Surrogate-model predictions

crystal  theory  remark  work of separation [J m-2]
HoHg(100) [Pm-3m] with a Ti(10-10) [P6₃/mmc] overlayer  surrogate r²SCAN+rVV10  -  3.08
HfGeO₄(001) [I4₁/a] with a ZnS(100) [F-43m] overlayer  surrogate r²SCAN+rVV10  -  0.53
F-43m ThNiSn(110) on P21/m Bi2In4S9(001)  surrogate r²SCAN+rVV10  -  1.81
AuZn(110) [Pm-3m] with a LaGa₂(10-12) [P6/mmm] overlayer  surrogate r²SCAN+rVV10  -  2.29
TaVO₅(101) [Pnma] with a Pd(111) [Fm-3m] overlayer  surrogate r²SCAN+rVV10  this method failed a lab check: work of separation  0.75
TiS₃(001) [P2₁/m] with a SiO₂(001) [P4₁2₁2] overlayer  surrogate r²SCAN+rVV10  -  0.35
GaN(10-10) [P6₃mc] with a Cu₃Ge(001) [Pmmn] overlayer  surrogate r²SCAN+rVV10  this method failed a lab check: work of separation  1.64
Sc(0001)/PbWO₄(001) interface  surrogate r²SCAN+rVV10  this method failed a lab check: a work of adhesion's change between two substrates  2.69